Estimated by a model fitted to DFT

* Ta₂AlC(0001) deposited on InTe(100): ML-estimated r2SCAN+rVV10 work of separation (WoS) 2.57 J m-2